According to ML-r2SCAN with HSE06 band edges, a Ta monovacancy in TaScO4 (P2/c, monoclinic) (under the most favorable growth conditions for the defect) (remark: further charges may be stable) has a ΔH_f (E_F = E_VBM + E_g/2) of 5.90 eV. According to an ML model of the study of a defect (r2SCAN+rVV10, against HSE06's band edges), the B interstitial in SnCdAg2Se2S2 (C2, monoclinic) (remark: further charges may be stable) has a formation energy of the defect with the Fermi level at mid-gap, under growth conditions that favour it of 2.71 eV. At the ML-r2SCAN with HSE06 band edges level, an As monovacancy in BeSiAs2 (I-42d, tetragonal) (under the most favorable growth conditions for the defect) (remark: further charges may be stable) shows a ΔH_f (E_F = E_VBM + E_g/2) of 2.90 eV. At the ML-r2SCAN with HSE06 band edges level, the Pt interstitial in ordered ZnSe0.25S0.75 (R3m, rhombohedral) (under the most favorable growth conditions for the defect) (remark: further charges may be stable) shows a ΔH_f (E_F = E_VBM + E_g/2) of 2.83 eV.